At the ML-DFT-r2SCAN level, amorphous Mg58Al42 oxide (remark: a learned potential made the glass) shows a formation energy E<sub>f</sub> of -2.93 eV atom⁻¹.